Rough figures, taken from calculations and perturbed at random

HfO2 in Pca21, Mg_Hf-Sr_Hf pair by approximate HSE06 → binding energy with the Fermi level at the conduction band's bottom -0.67 eV